These calculated values have been blurred a little, so none is exact

Calculations on Cl migration by the interstitial mechanism in BeO [P63mc] (wurtzite, charge -1) with approximate r2SCAN yield a migration barrier (in all three dimensions) of 2.27 eV.

With approximate HSE06, we obtain for the V_As-Be_Ga associate in cubic gallium monoarsenide a transition level above valence band (+2/0) of 0.11 eV.

Calculations on the V_O-V_Hf associate in HfZrO4 (hafnium zirconate) [Pc, No. 7] (an ordered alloy) with approximate HSE06 (remark: the host may rearrange around v_Hf–v_O(+2); a lower state of v_Hf–v_O(+2) may be missing; v_Hf(0) can rearrange into a lower defect; the host may rearrange around v_Hf(0); v_Hf can rearrange into a lower defect) yield a binding energy (positive if they attract) (v_Hf(0) + v_O(+2) → v_Hf–v_O(+2)) of 1.58 eV.

With approximate r2SCAN, we obtain for B hopping between interstitial positions in orthorhombic yttrium(III) fluoride [Pnma, No. 62] (-1 charge state, unpaired electrons: 2) (remark: In HSE06 the form with 0 unpaired electrons is 0.13 eV lower, and its own barrier is 1.29 eV) a migration barrier (within the (1 0 0) plane) of 1.39 eV.

Calculations on the O_C-N_C associate in 4H-carborundum with approximate HSE06 yield a binding energy (positive if they attract) (between neutral defects) of 0.77 eV.

With approximate r2SCAN, we obtain for the B–vacancy pair moving on the C sublattice in diamond-cubic carbon [Fd-3m, No. 227] (-2 charge state, unpaired electrons: 1) a migration barrier (in all three dimensions) of 3.24 eV.

Calculations on Co migration by the interstitial mechanism in BN [P63/mmc] (hexagonal, charge +1, unpaired electrons: 2) with approximate HSE06 yield a migration barrier (within the (0 0 1) plane) of 0.06 eV.

Calculations on the F_O-Al_Si associate in alpha-quartz silicon(IV) oxide with approximate HSE06 yield a transition level below conduction band (+1/0) of 8.16 eV.

Calculations on the V_O-Si_Y associate in cubic yttrium(III) oxide with approximate HSE06 yield a binding energy (positive if they attract) (Fermi level at mid-gap) of 0.45 eV.

With approximate HSE06, we obtain for the Ti_Hf-Mg_Hf associate in monoclinic hafnium dioxide [P2_1/c, No. 14] a transition level above valence band (-2/-3) of 4.21 eV.

With approximate HSE06, we obtain for the V_O-Sc_Zr associate in baddeleyite (zirconium oxide) (remark: the host may rearrange around Sc_Zr(+1)) a binding energy (positive if they attract) (Fermi level at the host's own trapped hole's level) of 0.72 eV.

Calculations on the H_i-V_Si associate in diamond cubic elemental silicon [Fd-3m, No. 227] with approximate HSE06 yield a binding energy (positive if they attract) (Fermi level at mid-gap) of 2.45 eV.

With approximate HSE06, we obtain for C on O's site next to Cl on O's site in α-Al2O3 [R-3c] (remark: C_O–Cl_O(+7) has rearranged away from the named sites; C_O–Cl_O(+7) may not be converged; the host may rearrange around C_O–Cl_O(+7); C_O(+6) may not be converged) a binding energy (positive if they attract) (Fermi level at the valence band's top) of -2.22 eV.

With approximate HSE06, we obtain for Si on Al's site next to Sr on La's site in rhombohedral LaAlO3 [R-3c] a binding energy (positive if they attract) (Fermi level at the conduction band's bottom) of -0.06 eV.

With approximate HSE06, we obtain for the Li_Al-C_N associate in wurtzite aluminium nitride (remark: C_N–Li_Al can rearrange into a lower defect) a binding energy (positive if they attract) (C_N(-1) + Li_Al(-1) → C_N–Li_Al(-2)) of 0.88 eV.

Calculations on Na on Sr's site next to Sc on Ti's site in tetragonal SrTiO3 [I4/mcm] with approximate HSE06 (remark: sensitive to the host's soft mode; the perfect host can distort, which the reference lacks; the host may rearrange around Na_Sr–Sc_Ti(0)) yield a binding energy (positive if they attract) (Na_Sr(-1) + Sc_Ti(-1) + 2 h⁺ → Na_Sr–Sc_Ti(0)) of 0.36 eV.

Calculations on the In_Ga-C_O associate in beta-gallia with approximate HSE06 (remark: the host may rearrange around C_O–In_Ga(+2)) yield a transition level above valence band (+3/+2) of 2.22 eV.

With approximate HSE06, we obtain for the Si_In-Ga_In associate in bixbyite indium sesquioxide a binding energy (positive if they attract) (Fermi level at the conduction band's bottom) of 0.13 eV.

With approximate HSE06, we obtain for P on N's site next to Sc on Ga's site in wurtzite GaN [P63mc] (remark: P_N–Sc_Ga(+6) can rearrange into a lower defect; P_N–Sc_Ga(+6) may not be converged) a transition level above valence band (+6/+1) of -0.14 eV.

Calculations on Al on Ge's site next to N on O's site in α-quartz GeO2 [P3121] with approximate HSE06 (remark: Al_Ge–N_O(+2) has rearranged away from the named sites; the host may rearrange around Al_Ge–N_O(+2); the host may rearrange around N_O(+2)) yield a binding energy (positive if they attract) (Al_Ge(0) + N_O(+2) → Al_Ge–N_O(+2)) of 2.27 eV.

With approximate HSE06, we obtain for Hf on La's site next to a vacancy of O in hexagonal La2O3 [P-3m1] a transition level above valence band (+1/-2) of 5.11 eV.

With approximate HSE06, we obtain for the Mg_Ga-Mg_Ga associate in zinc-blende gallium monophosphide a binding energy (positive if they attract) (Mg_Ga(-1) + Mg_Ga(-1) + h⁺ → Mg_Ga–Mg_Ga(-1)) of -0.14 eV.

Calculations on the V_Sc-N_O associate in bixbyite scandium(III) oxide with approximate HSE06 yield a transition level below conduction band (+1/0) of 3.24 eV.

Calculations on the Al–vacancy pair moving on the Ta sublattice in rock-salt tantalum(IV) carbide [Fm-3m, No. 225] with approximate r2SCAN (remark: The lowest form has the vacancy as far from the guest as the definition allows, so they may repel, and be kept together only by the definition) yield a migration barrier (in all three dimensions) of 5.11 eV.